Crystal, Symmetry, Theory, ΘD from the first moment of the phonon DOS [K]
Sr₄AsPS, "Cmce, #64", ML-r2SCAN+rVV10, 260
Ca₂ScWO₆, "P2₁/c, #14", ML-r2SCAN+U, 647